the AlGaAs (62.5% Al)/Ge heterojunction on a (001) GaSb substrate was studied in ML-HSE06+SOC (remark: this method failed a lab check), where its hole barrier from the first layer into the second equals -0.78 eV. Within ML-r2SCAN+rVV10, R32 Ni3S2(21-31) on Fm-3m NdSe(100) (remark: this method failed a lab check) is found to have a work of separation of 1.74 J/m².